Values estimated by a neural network for possibly hypothetical materials (not first-principles results):

* TcHfBa2O6 (Fm-3m): ML-r²SCAN hole mass 2.1 m₀
* Ga6In4Ca3Ge2Se16 (R-3m): ML-r²SCAN+rVV10 hole mass 0.7 m₀
* ScInSr2Se5 (Cmc21): ML-r²SCAN+rVV10 hole mass 1.0 m₀
* GeW2O8 (P2/c): ML-r²SCAN hole mass 4 m₀
* SnTl5Sb5Te3S9 (P63): ML-r²SCAN+rVV10 hole mass 1.0 m₀
* calcium lanthanum sulphide (CaLa2S4) (Fd-3m): ML-r²SCAN hole mass 2.3 m₀
* Ca4SnS5 (C2/m): ML-r²SCAN+rVV10 hole mass 1.4 m₀
* ZnPbBP2S9 (P-1): ML-r²SCAN hole mass 2.6 m₀
* silver indium diselenide (AgInSe2) (P-4m2): ML-r²SCAN+rVV10 hole mass 0.6 m₀
* Gd7MnCl12 (P1): ML-r²SCAN+rVV10 hole mass 4 m₀
* HoPtF7 (P21/c): ML-r²SCAN hole mass 10 m₀
* C10H20MgO12 (P-1): ML-r²SCAN+U+rVV10 hole mass 8 m₀
* Cu3Ag4CaF12 (Im-3): ML-r²SCAN hole mass 5 m₀
* CrIBr2 (P-1): ML-r²SCAN+rVV10 hole mass 1.8 m₀
* Rb2KPaSe4 (Pbca): ML-r²SCAN+rVV10 hole mass 2.1 m₀
* MnI2N6 (P63mc): ML-r²SCAN hole mass 2.6 m₀
* C8H8S4 (P21/c): ML-r²SCAN+rVV10 hole mass 4 m₀
* ZnBiF5 (C2/m): ML-r²SCAN hole mass 1.8 m₀
* Ac2ZrN2S2 (I4/mmm): ML-r²SCAN hole mass 0.5 m₀
* phosphorus(V) oxide (P2O5) (P21/c): ML-r²SCAN hole mass 7 m₀
* Au8GeS6 (P2/c): ML-r²SCAN hole mass 1.1 m₀
* HfGeB2O6 (R-3): ML-r²SCAN hole mass 1.7 m₀
* MoV3P4O20 (R3m): ML-r²SCAN+U hole mass 8 m₀
* CsYSe2O8 (P-3): ML-r²SCAN hole mass 10 m₀